Predictions of a model fitted to DFT for materials that may not exist (not first-principles results):

BaTiTe5PtSe2 in Pmn21, No. 31 was studied in ML-r2SCAN+rVV10, where its hole density of states mass equals 1.4 m_e.

Within ML-r²SCAN, TaHAs2O7 in P21/c, No. 14 is found to have a hole density of states mass of 6 m_e.

Within ML-r²SCAN, Be3CaP2N6 in P-3m1, No. 164 is found to have a hole density of states mass of 1.2 m_e.

Fr2NaAs in P63/mmc, No. 194 was studied in ML-r²SCAN, where its hole density of states mass equals 6 m_e.